Predictions of a model fitted to DFT for real and hypothetical materials (not calculations).

With ML-HSE06, we obtain for an arsenic monovacancy (VAs) in Sr3Ga2As4 in C2/c, no. 15 (remark: further charges may be stable) a charge-state transition level (+/0) referenced to the VBM of 0.6 eV. With ML-DD-RSH-CAM, we obtain for Nb on Sc's site in ScVO4 in Cmcm (remark: further charges may be stable) a charge-state transition level (+/0) referenced to the VBM of 4.6 eV. With ML-DD-RSH-CAM, we obtain for yttrium at the cadmium position (YCd) in Rb2CdF4 in I4/mmm, no. 139 (remark: further charges may be stable) a charge-state transition level (+/0) referenced to the VBM of 8.2 eV. Calculations on iron at the germanium position (FeGe) in Ca2Ge3O8 in C2/m, no. 12 with ML-r2SCAN with HSE06 band edges (remark: further charges may be stable) yield a charge-state transition level (+/0) referenced to the VBM of 1.4 eV. Calculations on zinc at the gallium position (ZnGa) in Sr2CuGaO3S in P4/nmm, no. 129 with ML-HSE06 (remark: further charges may be stable) yield a charge-state transition level (+/0) referenced to the VBM of 0.0 eV. With ML-HSE06, we obtain for interstitial oxygen (O(i)) in Pr2W3O12 in Pbcn, no. 60 (remark: further charges may be stable; 4f levels left out) a charge-state transition level (+/0) referenced to the VBM of 0.9 eV. With ML-HSE06, we obtain for bromine at the selenium position (Br(Se)) in sulvanite-type copper vanadium selenide (remark: further charges may be stable) a charge-state transition level (+/0) referenced to the VBM of 0.3 eV. Calculations on fluorine at the oxygen position (FO) in SiTeO in P2_1/c, no. 14 with ML-HSE06 (remark: further charges may be stable) yield a charge-state transition level (+/0) referenced to the VBM of 1.5 eV. Calculations on Cl on Se's site in Ba2B4Se13 in P21/c with ML-HSE06 (remark: further charges may be stable) yield a charge-state transition level (+/0) referenced to the VBM of 0.8 eV. With ML-DD-RSH-CAM, we obtain for F on O's site in ZnO in P63mc (remark: further charges may be stable) a charge-state transition level (+/0) referenced to the VBM of 3.8 eV. With ML-HSE06, we obtain for gallium on the cesium site (GaCs) in CsRb2GaO3 in C2/m, no. 12 (remark: further charges may be stable) a charge-state transition level (+/0) referenced to the VBM of 2.3 eV. With ML-r2SCAN with HSE06 band edges, we obtain for hydrogen at the sulfur position (HS) in Sr2P2S6 in P2_1/c, no. 14 (remark: further charges may be stable) a charge-state transition level (+/0) referenced to the VBM of 1.9 eV. Calculations on interstitial tantalum (Ta(i)) in iron(III) tantalate in I4_1md, no. 109 with ML-r2SCAN with HSE06 band edges (remark: further charges may be stable) yield a charge-state transition level (+/0) referenced to the VBM of 3.1 eV. Calculations on fluorine at the oxygen position (FO) in ordered W0.5Mo0.5O3 in Amm2, no. 38 with ML-DD-RSH-CAM (remark: further charges may be stable) yield a charge-state transition level (+/0) referenced to the VBM of 3.1 eV. Calculations on yttrium at the aluminum position (YAl) in Al2SiO5 in P-1, no. 2 with ML-DD-RSH-CAM (remark: further charges may be stable) yield a charge-state transition level (+/0) referenced to the VBM of 2.0 eV. Calculations on the lithium interstitial (Li(i)) in vanadium pentoxide in Cc, no. 9 with ML-r2SCAN with HSE06 band edges (remark: further charges may be stable) yield a charge-state transition level (+/0) referenced to the VBM of 2.6 eV. With ML-HSE06, we obtain for iron at the potassium position (FeK) in KNa2BO3 in Pmmn, no. 59 (remark: further charges may be stable) a charge-state transition level (+/0) referenced to the VBM of 3.2 eV. With ML-HSE06, we obtain for silicon at the gallium position (SiGa) in ordered GaAs0.5P0.5 in R3m, no. 160 (remark: further charges may be stable) a charge-state transition level (+/0) referenced to the VBM of 1.8 eV. With ML-HSE06, we obtain for P vacancy in ZnGa2SiP4 in I-42m (remark: further charges may be stable) a charge-state transition level (+/0) referenced to the VBM of 1.1 eV. With ML-r²SCAN, we obtain for aluminum at the germanium position (AlGe) in GeSO in P2_1/c, no. 14 (remark: further charges may be stable) a charge-state transition level (+/0) referenced to the VBM of 0.6 eV. With ML-r2SCAN with HSE06 band edges, we obtain for magnesium at the potassium position (MgK) in KYGe in Pnma, no. 62 (remark: further charges may be stable) a charge-state transition level (+/0) referenced to the VBM of 1.0 eV. With ML-HSE06, we obtain for an oxygen monovacancy (VO) in InMo3O6 in P1, no. 1 (remark: further charges may be stable) a charge-state transition level (+/0) referenced to the VBM of 0.6 eV. With ML-r2SCAN with HSE06 band edges, we obtain for niobium on the magnesium site (NbMg) in YMg2NbN4 in Pmn2_1, no. 31 (remark: further charges may be stable) a charge-state transition level (+/0) referenced to the VBM of 3.1 eV. Calculations on interstitial chlorine (Cl(i)) in orthorhombic perovskite potassium calcium chloride with ML-r2SCAN with HSE06 band edges (remark: further charges may be stable) yield a charge-state transition level (+/0) referenced to the VBM of 1.7 eV. Calculations on boron at the silicon position (BSi) in orthorhombic antiperovskite Sr3SiO with ML-HSE06 (remark: further charges may be stable) yield a charge-state transition level (+/0) referenced to the VBM of 0.1 eV. Calculations on the hydrogen interstitial (H(i)) in LaCrS3 in Pnma, no. 62 with ML-DD-RSH-CAM (remark: further charges may be stable) yield a charge-state transition level (+/0) referenced to the VBM of 1.1 eV. Calculations on chlorine at the oxygen position (ClO) in BaCr2O4 in Fd-3m, no. 227 with ML-HSE06 (remark: further charges may be stable) yield a charge-state transition level (+/0) referenced to the VBM of 2.7 eV. Calculations on the hydrogen interstitial (H(i)) in zinc tungstate in P2/c, no. 13 with ML-DD-RSH-CAM (remark: further charges may be stable) yield a charge-state transition level (+/0) referenced to the VBM of 4.7 eV. Calculations on fluorine at the oxygen position (FO) in Ti(SeO3)2 in P2_1/c, no. 14 with ML-HSE06 (remark: further charges may be stable) yield a charge-state transition level (+/0) referenced to the VBM of 2.9 eV. With ML-HSE06, we obtain for tungsten at the antimony position (WSb) in TaRuSb in F-43m, no. 216 (remark: further charges may be stable) a charge-state transition level (+/0) referenced to the VBM of 0.7 eV. With ML-DD-RSH-CAM, we obtain for chlorine at the oxygen position (ClO) in germanium dioxide in P3_121, no. 152 (remark: further charges may be stable) a charge-state transition level (+/0) referenced to the VBM of 6.6 eV. With ML-HSE06, we obtain for copper at the zinc position (CuZn) in ordered ZnSe0.875S0.125 in F-43m, no. 216 (remark: further charges may be stable) a charge-state transition level (+/0) referenced to the VBM of 0.0 eV.